- cubic RbI(100)/tetragonal SnO<sub>2</sub>(101) interface: ML-r²SCAN+rVV10 (remark: this method failed a lab check) work of separation 0.55 J/m2
- ZnCd3Te4 (I-42m), Zn on Cd's site, in the growth that favours it most: ML-r²SCAN+rVV10 with HSE06 band edges (remark: further charges may be stable) formation energy (E<sub>F</sub> = E<sub>g</sub>/2) 0.02 eV
- YTe12IrPt4 (P-43m): ML-r²SCAN+rVV10 estimated VBM–CBM gap 0.00 eV
- Sc2S3 (R-3m): ML-G0W0 with spin-orbit coupling estimated VBM–CBM gap 2.98 eV
- NaZnO<sub>3</sub> (R-3c, No. 167): ML-r²SCAN, without spin-orbit coupling, over all directions CBM effective mass 1.53 m0
- AlZn<sub>2</sub>CuS<sub>4</sub>(1 0 1) surface (I-42m, No. 121), from the bulk band edges: ML-r²SCAN ionisation energy 5.65 eV
- rankinite (tricalcium disilicate), Li<sub>i</sub> center: an ML model of the study of a defect (r²SCAN, against HSE06's band edges) (remark: further charges may be stable) defect formation energy for a midgap Fermi level, minimized over the allowed atomic chemical potentials -0.27 eV
- glassy 23.3La<sub>2</sub>O<sub>3</sub>-41.3HfO<sub>2</sub>-25.3GeO<sub>2</sub>-10Al<sub>2</sub>O<sub>3</sub> (mol%): ML-r²SCAN+rVV10 (remark: a learned potential made the glass) formation energy per atom -3.31 eV per atom
- AlHgON (Pmc2<sub>1</sub>, No. 26): ML-r²SCAN low-frequency dielectric constant 11.5
- CsCuFe2Se3S (Imm2): ML-r²SCAN low-frequency dielectric constant 11.4
- β-(In<sub>x</sub>Ga<sub>1−x</sub>)<sub>2</sub>O<sub>3</sub> (x = 0.25)–β-Al<sub>x</sub>In<sub>1−x</sub>GaO<sub>3</sub> (x = 0.75) heterointerface, pseudomorphic on β-Ga<sub>2</sub>O<sub>3</sub>(−201): an ML model of a dielectric-dependent hybrid + spin-orbit coupling (remark: this method failed a lab check) E<sub>v</sub>(β-In<sub>0.5</sub>Ga<sub>1.5</sub>O<sub>3</sub>) - E<sub>v</sub>(β-Al<sub>0.75</sub>In<sub>0.25</sub>GaO<sub>3</sub>) 0.28 eV
- tetragonal MnPt(110)/cubic LaAlO<sub>3</sub>(110) interface: ML-r²SCAN+rVV10 (remark: this method failed a lab check) work of separation 1.62 J/m2
- Co3Sb3O8 (P4332), (100) surface: ML-r²SCAN ionisation energy 4.79 eV
- HfCdCo<sub>2</sub>O<sub>4</sub> (Pnnm, No. 58): ML-r²SCAN+U ΔH<sub>f</sub> -1.93 eV per atom
- BeTi<sub>8</sub>B<sub>15</sub> (Imm2, No. 44): ML-r²SCAN estimated VBM–CBM gap 0.00 eV
- tetragonal TaO<sub>2</sub>(100)/cubic HfRu(110) interface: ML-r²SCAN+rVV10 (remark: this method failed a lab check) work of separation 2.90 J/m2
- kiddcreekite WSnCu<sub>6</sub>S<sub>8</sub>, Mg<sub>Cu</sub> center, defect formation energy minimized over growth conditions: ML-r²SCAN with HSE06 band edges (remark: further charges may be stable) formation energy (E<sub>F</sub> = E<sub>g</sub>/2) 0.96 eV
- a-Hf<sub>0.8</sub>P<sub>0.2</sub>O<sub>2.1</sub>/3C-SiC stack: ML-r²SCAN with hybrid band edges (remark: a learned potential made the glass; this method failed a lab check) conduction band offset (Hf<sub>0.8</sub>P<sub>0.2</sub>O<sub>2.1</sub> relative to 3C-SiC) 2.62 eV
- SnPr<sub>2</sub>O<sub>5</sub> (Pbam, No. 55), T = 300 K: ML-r²SCAN lattice thermal conductivity κ<sub>pure</sub> of isotopically pure material 4.6 W/(m K)
- K dissolved in Mo at 800 K: ML-r²SCAN segregation free energy at grain boundaries (ΔF<sub>seg</sub>) -2.25 eV
- two-layer NbIrS<sub>4</sub>: ML-r²SCAN+rVV10 (remark: this method failed a lab check) work of separation 0.346 J/m2
- In<sub>9</sub>Cr<sub>2</sub>LuO<sub>18</sub> (P-3m1, No. 164), v<sub>In</sub><sup>×</sup> center, in the indium-rich limit: ML-r²SCAN formation energy E<sub>f</sub> 5.90 eV
- tetragonal MgF<sub>2</sub>(100) grown on trigonal MgO<sub>2</sub>H<sub>2</sub>(0001), lattice match 2: ML-r²SCAN+rVV10 with HSE06 band edges E<sub>v</sub>(MgF<sub>2</sub>) - E<sub>v</sub>(MgO<sub>2</sub>H<sub>2</sub>) -5.46 eV
- glassy 26.6Nb<sub>2</sub>O<sub>5</sub>-51.9ZrO<sub>2</sub>-21.5HfO<sub>2</sub> (mol%): ML-r²SCAN (remark: a learned potential made the glass) static relative permittivity ε<sub>r</sub> 22.5
- AlMg<sub>2</sub>Th<sub>2</sub>C<sub>6</sub>N<sub>21</sub> (P2<sub>1</sub>, No. 4): ML-r²SCAN hole effective mass 8.4 m0
- AuPd<sub>5</sub> (Cmmm, No. 65): ML-r²SCAN bulk modulus B 178 GPa
- amorphous Co70B7Si11Y12: ML-r²SCAN (remark: a learned potential made the glass) formation energy per atom -0.10 eV per atom
- Ca6PdN (C2/m): ML-r²SCAN+rVV10 ΔH<sub>f</sub> -0.46 eV per atom
- CCdTS (I-42m, No. 121), v<sub>Cu</sub> center: ML-r²SCAN with HSE06 band edges (remark: further charges may be stable) (0/−1) CTL above the VBM 0.03 eV
- ZnCN2 (I-42d), (100) surface: ML-r²SCAN+rVV10 ionisation energy 6.03 eV
- Mg<sub>3</sub>O<sub>2</sub>P (P-3m1, No. 164): ML-r²SCAN room-temperature resistivity 36.0 uOhm cm
- Cd<sub>2</sub>NaRb<sub>4</sub>Ge<sub>3</sub>B<sub>3</sub>(0 1 0) surface (Cmcm, No. 63), from the bulk band edges: ML-r²SCAN ionisation energy 2.24 eV